Approximate values: calculated results with some random noise added.

In approximate DFT-HSE06, the (+/0) charge transition level above the VBM associated with W on In's site next to a vacancy of Zn in InGaZnO4 (P2/m, an ordered alloy) is about 2.57 eV.
System: Mn on the Ga site neighboring Ca on the Ga site in GaN; functional: approximate DFT-r2SCAN; (-/2-) charge transition level above the VBM: about 1.9 eV.
The table lists the approximate DFT-HSE06 (+/0) charge transition level above the VBM for Si on the Zr site neighboring Si on the Zr site in monoclinic ZrO₂ (P2₁/c) as 1.07 eV.
The short answer is that the approximate DFT-HSE06 (-/2-) charge transition level above the VBM for B on the C site neighboring B on the C site in beta-SiC is about 2.0 eV.
The table lists the approximate DFT-HSE06 (+/0) charge transition level above the VBM for a substitutional Sb impurity neighboring a substitutional As impurity in Si as about 0.74 eV.
With approximate PBE0, the (0/2-) charge transition level above the VBM for Mg on the Zr site neighboring Hf on the Zr site in monoclinic ZrO₂ is about 1.9 eV.
According to approximate DFT-HSE06, the (2-/3-) charge transition level above the VBM for the Mo vacancy in 2H-MoS₂ (remark: v_Mo(-3) may not be converged) equals about 1.7 eV.
Q: What is the approximate DFT-HSE06 (2+/0) charge transition level above the VBM for the O self-interstitial in hexagonal La₂O₃ (remark: the host may rearrange around O_i(+2))? A: about 1.10 eV.
Modelling P on the Si site neighboring Hf on the Si site in beta-Si₃N₄ (remark: some electrons of Hf_Si–P_Si(-5) may be the host's own; Hf_Si–P_Si(-5) may not be converged) with approximate PBE0, one finds that the (3-/5-) charge transition level above the VBM is about 5.99 eV.
For the Si self-interstitial neighboring a substitutional Bi impurity in Si, the approximate DFT-HSE06 (3+/+) charge transition level above the VBM is 0.38 eV.
Checked the approximate DFT-HSE06 (-/3-) charge transition level above the VBM for Mg on the Hf site neighboring La on the Hf site in HfO₂ (Pca2₁) and got about 1.76 eV.
Turning to P on the Si site neighboring Cl on the C site in 4H-SiC (P6₃mc) (remark: Cl_C–P_Si(+4) may not be converged), the approximate DFT-r2SCAN (4+/3+) charge transition level above the VBM amounts to about -0.5 eV.
